Properties predicted by machine learning for materials that may not exist (not calculations)

Sb₃AsTe₆ (P2₁/m); ML-r2SCAN+rVV10; average lattice thermal conductivity κL at 300 K without isotope scattering (Boltzmann transport equation, r2SCAN): 0.62 W/m·K
Al₂O₃ with a crystalline Zr₃Sc overlayer; ML-r2SCAN meta-GGA (remark: a learned potential made the glass; this method failed a lab check); effective metal work function: 3.54 eV
CuAlO₂ (P6₃/mmc), point defect Liᵢ; ML-HSE06 hybrid DFT (remark: further charges may be stable); ε(+/0) − Ev: 3.17 eV
K₂CsGa₃F₁₂ (R3̄m); ML-HSE06 hybrid DFT; estimated energy gap: 7.91 eV
CuI (101̄0) (P6₃mc) with a Dy₂O₂Te (103) (I4/mmm) overlayer; ML-r2SCAN+rVV10 (remark: this method failed a lab check); interface separation energy: 0.61 J/m²
Be₅Ge₂Si₃N₁₀ (C222); ML-r2SCAN meta-GGA; electron band mass: 0.50 m₀
KAgPbCl6 (P312); ML-r2SCAN+rVV10; hole mass: 12.1 m₀
NiPt₃ (P6₃/mmc); ML-r2SCAN meta-GGA; estimated energy gap: 0.00 eV